Values estimated by a neural network (not calculations)

a SrSnO3/Pb0.5Ca0.5SnO3 heterostructure, coherently strained to (001)-oriented SrTiO3 was studied in an ML model of a dielectric-dependent hybrid+SOC (remark: this method failed a lab check), where its hole barrier from the first layer into the second equals -1.58 eV.
The (103) surface of Be3Co (Immm) was studied in ML-r²SCAN, where its work function equals 4.79 eV.
SiO2/HfO2 (amorphous, oxide dipole layer with Mo/Gd = 75/25) was studied in ML-r²SCAN (remark: a learned potential made the glass; this method failed a lab check; the HfO2 is largely crystalline), where its threshold shift equals -0.271 V.
P42/mnm MgF2(110) on P63/m Ba4Ta2O9(0001) was studied in ML-r²SCAN+rVV10 (remark: this method failed a lab check), where its work of separation equals 0.30 J/m².
AlF5Sb (Immm) was studied in ML-r²SCAN+U and HSE06, where its electronic permittivity equals 2.50.
Within ML-r²SCAN, SiO2/HfO2 (amorphous, oxide dipole layer with Mo/Be = 75/25) (remark: a learned potential made the glass; this method failed a lab check; the HfO2 is largely crystalline) is found to have a threshold shift of -0.121 V.
The Cl_Se defect in Ag4Se4Si (Cm) was studied in ML-r²SCAN with HSE06 band edges (remark: further charges may be stable), where its transition level above valence band (+1/0) equals 1.18 eV.
Within ML-r²SCAN, the (110) surface of MgNPS2 (Pna21) (from the bulk band edges) is found to have an ionization energy of 6.76 eV.
Within ML-r²SCAN, As4Be2GeSn (I-4) is found to have a shear modulus of 51 GPa.
F-43m BP(111)A on I4/mmm Ba2ZrS4(001) was studied in ML-r²SCAN+rVV10 (remark: this method failed a lab check), where its work of separation equals 1.20 J/m².
Ho2Se3 (holmium(III) selenide) (P21/m) was studied in ML-HSE, where its electronic permittivity equals 6.47.
Within ML-r²SCAN+rVV10, Li(110) on Sr2TiO4(001) (K2NiF4 structure) (remark: this method failed a lab check) is found to have a work of separation of 1.06 J/m².